Surrogate-model predictions

Within surrogate r²SCAN+rVV10, R-3m Y2C(10-14) on P6422 TaSi2(10-10) is found to have a work per unit area to separate the interface into two free surfaces of 2.83 J/m². Within surrogate r²SCAN+rVV10, tetragonal Zr3GeO8 (001) with a layered antiperovskite Na4OI2 (001) overlayer is found to have a work per unit area to separate the interface into two free surfaces of 0.3 J/m². tetragonal SnO (001) with a hexagonal CaP (10-10) overlayer was studied in surrogate r²SCAN+rVV10, where its work per unit area to separate the interface into two free surfaces equals 0.58 J/m². orthorhombic BaTiO3 (100) with an orthorhombic Y3Ge5 (011) overlayer was studied in surrogate r²SCAN+rVV10 (remark: this method failed a lab check: work of separation), where its work per unit area to separate the interface into two free surfaces equals 1.95 J/m². Fm-3m Al(111) on P6422 TaSi2(10-10) was studied in surrogate r²SCAN+rVV10, where its work per unit area to separate the interface into two free surfaces equals 2.75 J/m². Within surrogate r²SCAN+rVV10, trigonal Ti3O (10-10) with an orthorhombic Ti6Ge5 (110) overlayer is found to have a work per unit area to separate the interface into two free surfaces of 3.55 J/m². foordite SnNb2O6 (100) with an orthorhombic SrCaSi (001) overlayer was studied in surrogate r²SCAN+rVV10, where its work per unit area to separate the interface into two free surfaces equals 1.54 J/m². Within surrogate r²SCAN+rVV10, β-ThCl4 (101) with a 1T-PdTe2 (0001) overlayer (remark: this method failed a lab check: work of separation) is found to have a work per unit area to separate the interface into two free surfaces of 0.19 J/m².